Machine-learning estimates, not calculations

compound & theory & work of separation W$_{sep}$ [J/m2] \\
\hline
orthorhombic Ag$_2$O$_3$(010)/M-LiTa$_3$O$_8$(110) & ML-estimated r²SCAN+rVV10 & 0.8 \\